Estimates for ideal, clean interfaces

crystal	theory	remark	result
trigonal BaSb2O6(10-12)/cubic NaCl(100) junction	ML-r²SCAN+rVV10	-	interface separation energy 0.55 J m-2
trigonal MgCl2(0001)/cubic CsF(100) junction	ML-r²SCAN+rVV10	-	interface separation energy 0.18 J m-2
cubic Fe(110)/hexagonal K3Sb(0001) junction	ML-r²SCAN+rVV10	this method failed a lab check: work of separation	interface separation energy 0.63 J m-2
hexagonal WC(11-20)/orthorhombic antiperovskite Sr3SiO(100) junction	ML-r²SCAN+rVV10	this method failed a lab check: work of separation	interface separation energy 1.93 J m-2
P63/mmc Ti3AlC2(0001) on Pnma Pd3B(001)	ML-r²SCAN+rVV10	-	interface separation energy 4.32 J m-2
D022 NbGa3(101)/orthorhombic Y4C5(100) junction	ML-r²SCAN+rVV10	-	interface separation energy 1.76 J m-2
fcc Pt(100)/fcc Cu(111) junction	ML-r²SCAN+rVV10	-	interface separation energy 4.13 J m-2
tetragonal TiAl(001)/SiO2(100) [P41212] junction	ML-r²SCAN+rVV10	this method failed a lab check: work of separation	interface separation energy 3.25 J m-2
I4/mmm Y2BiO2(001) on P4/nmm HfSiS(001)	ML-r²SCAN+rVV10	-	interface separation energy 1.78 J m-2
cubic HoTl(100)/fcc Al(110) junction	ML-r²SCAN+rVV10	-	interface separation energy 2.45 J m-2
orthorhombic Zr2Se(100)/rhombohedral KDyS2(0001) junction	ML-r²SCAN+rVV10	this method failed a lab check: work of separation	interface separation energy 0.28 J m-2
Pm-3n V3Si(111) on F-43m BP(111)B	ML-r²SCAN+rVV10	this method failed a lab check: work of separation	interface separation energy 3.81 J m-2
cubic Ni3Ge(111)/foordite SnNb2O6(100) junction	ML-r²SCAN+rVV10	this method failed a lab check: work of separation	interface separation energy 0.87 J m-2
tetragonal WSi2(110)/cubic CuBr(111)A junction	ML-r²SCAN+rVV10	this method failed a lab check: work of separation	interface separation energy 1.43 J m-2
hexagonal VB2(10-12)/orthorhombic SrHfO3(010) junction	ML-r²SCAN+rVV10	this method failed a lab check: work of separation	interface separation energy 2.62 J m-2
rhombohedral GeSb2Te4(0001)/trigonal BaMg2Sb2(0001) junction	ML-r²SCAN+rVV10	-	interface separation energy 0.39 J m-2
fluorite-type NiSi2(111)/hexagonal ZnS(0001)B junction	ML-r²SCAN+rVV10	this method failed a lab check: work of separation	interface separation energy 1.06 J m-2
cubic PdCu3(100)/C15 YRh2(100) junction	ML-r²SCAN+rVV10	-	interface separation energy 3.57 J m-2
hexagonal Cr2AlC(0001)/cubic LiBr(110) junction	ML-r²SCAN+rVV10	this method failed a lab check: work of separation	interface separation energy 0.82 J m-2
delafossite PtCoO2(01-12)/rhombohedral RbNdS2(10-14) junction	ML-r²SCAN+rVV10	this method failed a lab check: work of separation	interface separation energy 0.89 J m-2
Ta-terminated Ta2AlC(0001) (211 MAX type) with a Re(0001) overlayer	ML-r²SCAN+rVV10	this method has passed no lab check, and failed one on pairs that react	work of interfacial separation per unit area 5.6 J m-2
tetragonal Mn2Au(001)/tetragonal CuGaS2(103) junction	ML-r²SCAN+rVV10	this method failed a lab check: work of separation	interface separation energy 2.19 J m-2
tetragonal Cu2CdSiTe4(001)/cubic SrZrO3(110) junction	ML-r²SCAN+rVV10	-	interface separation energy 0.65 J m-2
P41212 Ti5Si4(101) on Pm-3m LaPb3(100)	ML-r²SCAN+rVV10	-	interface separation energy 1.92 J m-2
hexagonal V2AlC(0001)/cubic InAs(110) junction	ML-r²SCAN+rVV10	this method failed a lab check: work of separation	interface separation energy 2.79 J m-2
Fm-3m VN(100) on Fm-3m MgO(100)	ML-r²SCAN+rVV10	this method failed a lab check: work of separation	interface separation energy 2.34 J m-2
rhombohedral Ni3S2(10-11)/orthorhombic Fe3Al2Si4(010) junction	ML-r²SCAN+rVV10	-	interface separation energy 1.92 J m-2
layered LiNbO2(0001)/foordite SnNb2O6(100) junction	ML-r²SCAN+rVV10	-	interface separation energy 1.23 J m-2
FeB-type ZrGe(010)/orthorhombic Pd7Se4(100) junction	ML-r²SCAN+rVV10	-	interface separation energy 3.07 J m-2
fcc Pd(100)/tetragonal NbAs(101) junction	ML-r²SCAN+rVV10	-	interface separation energy 3.73 J m-2
AuCu3-type TmIn3(100)/monoclinic Co2Al9(001) junction	ML-r²SCAN+rVV10	-	interface separation energy 2.39 J m-2
bcc Na(110)/cubic LaPt2(100) junction	ML-r²SCAN+rVV10	-	interface separation energy 1.23 J m-2